Estimates, from a fitted model

# ML-estimated mean atomic volume [Å³]; ML-estimated heat of formation [eV/atom]
intermetallic PuCu2 = 17.68 -0.13
NpAsS = 20.7 -1.5
RbLu3ThP10O28 = 14.35 -3.0
Th2AgP3O12 = 14.16 -3.0
AgTh2N4H3 = 12.85 -0.9
Cs2CrAsPaO8 = 18.62 -2.5
niobium thorium oxide Nb2Th2O9 = 13.35 -3.5
U2MgGe2O12 = 14.62 -2.7
Sb0.96Np0.04H4NCl6 (C2/c, monoclinic) = 19.53 -0.61
intermetallic ThInRh = 22.5 -0.8
Cs2VUI2O12 = 18.43 -1.8
barium gadolinium protactinium sulfide Ba2GdPaS6 = 27.0 -2.2
K2UN3Cl3O5 = 19.90 -1.3
protactinium bismuth sulfide PaBiS4 = 24.7 -1.1
intermetallic UMgPt = 21.3 -0.66